Surrogate-model predictions

| Formula | Space group | System | Theory | Binding energy (positive if they attract) (Li_Zr(-1) + N_O(+3) → Li_Zr–N_O(+2)) [eV] |
|---|---|---|---|---|
| monoclinic zirconia | P2_1/c | Li_Zr-N_O pair | ML-estimated HSE | 4.01 |